Surrogate-model predictions

Within ML-estimated r2SCAN+rVV10, P63/mmc Mg(0001) on Pm-3m PrMg(110) is found to have a work of separation of 1.48 J/m². Within ML-estimated r2SCAN+rVV10, rhombohedral Ca₂AsI(0001) deposited on trigonal CaMg₂As₂(0001) is found to have a work of separation of 0.23 J/m². the Nb₂O₅(100) (B-type pentoxide structure)/TiAl(101) interface was studied in ML-estimated r2SCAN+rVV10 (remark: this method failed a lab check: a work of adhesion's change between two substrates), where its work of separation equals 2.07 J/m². Within ML-estimated r2SCAN+rVV10, Fd-3m YNi2(110) on R-3 ZnTiO3(10-14) (remark: this method failed a lab check: work of separation) is found to have a work of separation of 2.58 J/m². cubic Ca(100) deposited on hexagonal Sc₅Ge₃(10-10) was studied in ML-estimated r2SCAN+rVV10, where its work of separation equals 1.6 J/m². I41/amd TiO2(101) on Pa-3 ZnSe2(110) was studied in ML-estimated r2SCAN+rVV10, where its work of separation equals 0.31 J/m². Within ML-estimated r2SCAN+rVV10, orthorhombic IrSi(101) deposited on cubic Xe(100) (remark: this method failed a lab check: work of separation) is found to have a work of separation of 0.24 J/m². tetragonal YSi₂(001) deposited on tetragonal HgI₂(001) was studied in ML-estimated r2SCAN+rVV10 (remark: this method failed a lab check: work of separation), where its work of separation equals 0.36 J/m². cubic YPt₃(111) deposited on tetragonal AlGaAs₂(100) [zincblende (110)] was studied in ML-estimated r2SCAN+rVV10 (remark: this method failed a lab check: work of separation), where its work of separation equals 2.18 J/m². Within ML-estimated r2SCAN+rVV10, the HfO₂(001) (baddeleyite structure)/Cu(001) interface (remark: this method failed a lab check: a work of adhesion's change between two substrates) is found to have a work of separation of 1.28 J/m². Within ML-estimated r2SCAN+rVV10, tetragonal Hf₂Si(101) deposited on orthorhombic Ti₆Ge₅(010) is found to have a work of separation of 2.86 J/m². Within ML-estimated r2SCAN+rVV10, cubic Ni(110) deposited on cubic V₃Sb(111) is found to have a work of separation of 4.94 J/m². cubic CdTe(110) deposited on tetragonal YVO₄(100) was studied in ML-estimated r2SCAN+rVV10, where its work of separation equals 0.53 J/m². hexagonal Co(0001) deposited on orthorhombic V₆Si₅(110) was studied in ML-estimated r2SCAN+rVV10, where its work of separation equals 4.73 J/m². Within ML-estimated r2SCAN+rVV10, rhombohedral PdCoO₂(01-12) deposited on cubic LaMg₃(110) is found to have a work of separation of 3.03 J/m². P63/mmc Lu(10-11) on Fm-3m AgBr(111) was studied in ML-estimated r2SCAN+rVV10 (remark: this method failed a lab check: work of separation), where its work of separation equals 2.5 J/m².